Output of a DFT surrogate for known or invented materials (not calculations).

Calculations on the Fe<sub>3</sub>Si/SiGe(110) metal-semiconductor junction with ML-r2SCAN with HSE06 band edges (remark: this method failed a lab check) yield a Schottky barrier height for electrons of 0.59 eV.